ML-r2SCAN+rVV10 and r2SCAN gives K3BiAs6S12 in Cmm2 a hole polaron stabilization energy of 65 meV.

ML-r2SCAN gives tetragonal Ag$_3$(AsF$_6$)Cl$_2$ in I4/mmm an atomic volume of 17.6 Å^3/atom.

ML-r2SCAN+rVV10 shifted to the HSE06 gap predicts that monoclinic Ra$_2$(CN$_2$)IF in Cm has an Abbe number of 32.1.

ML-HSE06 gives monoclinic RbNaHgF$_4$ in P2$_1$/m a predicted spin-orbit-corrected direct band-gap energy of 4.21 eV.

ML-r2SCAN+rVV10 gives rhombohedral NdScSe$_2$ in R$\bar{3}$m a universal anisotropic index of 3.7.

ML-r2SCAN predicts that monoclinic La$_2$ScZrP$_4$ in P2/m has a maximum ρλ over the transport axes of 26.6 ×10⁻¹⁶ Ω m².

ML-r2SCAN shifted to the HSE06 gap predicts that monoclinic Na$_2$Li$_2$SnO$_4$ in C2/m has a direct optical absorption onset E$_{onset}$ at 1 μm⁻¹ of 4.68 eV.

ML-r2SCAN+rVV10 shifted to the HSE06 gap predicts that UAsCl10 in P-1 has an ideal solar cell efficiency for a 0.5 μm thick absorber with direct absorption only of 1.4 %.

ML-r2SCAN gives tetragonal Ca$_2$Nb$_7$Ag$_4$B$_4$C$_4$ in I4/mmm a shear wave velocity of 3.52 km/s.

ML-r2SCAN+rVV10 gives orthorhombic BaPtBiAs in Cmcm an ω$_p$,min of 2.25 eV.

ML-r2SCAN+rVV10 shifted to the HSE06 gap gives orthorhombic Cs$_{13}$Rb$_3$NaAgBr$_{18}$ in Cmcm a direct optical absorption onset E$_{onset}$ at 10 μm⁻¹ of 5.83 eV.

ML-r2SCAN gives monoclinic Mn$_9$Nb$_3$VIrAu$_6$ in C2/m a spin polarisation at the Fermi level of -6 %.

ML-DD-RSH-CAM predicts that a H interstitial (H$_\text{i}$) in hexagonal YZn$_3$N$_3$ in P6$_3$/mmc (remark: further charges may be stable) has an E$_{CBM}$ - E(+/0) of 0.05 eV.

ML-r2SCAN predicts that tetragonal Y$_2$HfZrNi$_4$ in P$\bar{4}$m2 has a ν of 0.343.

ML-r2SCAN+U shifted to the HSE06 gap predicts that orthorhombic LaMnVS$_4$ in Cmcm has a direct optical absorption onset E$_{onset}$ at 1 μm⁻¹ of 1.89 eV.

ML-r2SCAN gives cubic BaYCuGe in F$\bar{4}$3m a reflectivity at 633 nm of 45.9 %.

ML-r2SCAN predicts that tetragonal SrNa$_2$V$_4$O$_{12}$ in P4/nbm has a second-order elastic constant C$_{13}$ of 30 GPa.

ML-r2SCAN predicts that trigonal BaTiTeO$_6$ in P312 has a Debye temperature Θ$_D$ based on the mean phonon frequency ⟨ω⟩ of 709 K.

ML-r2SCAN gives Na3Nb3P3N11 in P-1 a Debye temperature Θ$_D$ based on the mean phonon frequency ⟨ω⟩ of 887 K.

ML-r2SCAN predicts that monoclinic LiPuVO$_5$ in C2/c has a r²SCAN energy gap without spin-orbit interaction of 1.21 eV.

ML-r2SCAN predicts that orthorhombic Y$_5$Hf in Cmmm (remark: probably metallic, and in good metals electrons carry most of the heat) has a lower limit of lattice thermal conductivity of 0.451 W/m-K.

ML-r2SCAN+rVV10 predicts that triclinic Ge$_2$HgCrSSe$_3$ in P1 has a total magnetic moment per atom of 0.041 Bohr magnetons per atom.

ML-r2SCAN+U+rVV10 gives SrSnB2PdO6 in P1 (at 300 K) a lattice thermal conductivity (k$_L$) of 3.42 W/m-K.

ML-r2SCAN+U and HSE06 predicts that tetragonal TlMnGe$_2$O$_6$ in P4$_2$mc has a largest squared thickness coupling factor of 3.47 %.

ML-r2SCAN gives tetragonal ordered Ti$_{1.5}$Zr$_{0.5}$Mn in P4/mmm a T$_{MF}$ of 1335 K.

ML-r2SCAN predicts that tetragonal TlBrO$_4$ in I4$_1$/a has a band gap pressure coefficient of -164 meV/GPa.

ML-HSE06 gives cubic Bi$_2$HgS$_4$ in Fd$\bar{3}$m a predicted lowest direct bandgap of 1.39 eV.

ML-r2SCAN predicts that tetragonal Se$_4$CoP in P4/mcc has an absorption cross section per particle volume (C$_{abs}$/V) for a small sphere immersed in water, 400 to 700 nm of 12.5 μm²/μm³.

ML-r2SCAN predicts that Sr4Nb3O10(PO4) in P1 has a bulk modulus of 101 GPa.

ML-r2SCAN predicts that Sr3BiN in Pm-3m has a longitudinal elastic wave velocity (v$_l$) of 4.22 km/s.

ML-r2SCAN predicts that LaBi2O4W in P4/mmm has an average interband dielectric loss factor ε″ over the 800–2500 nm band of 5.0.

ML-r2SCAN+rVV10 and r2SCAN gives orthorhombic Sr$_2$MgAs$_2$ in Cmc2$_1$ a maximum e$_{33}$ over all directions of 0.42 C m⁻².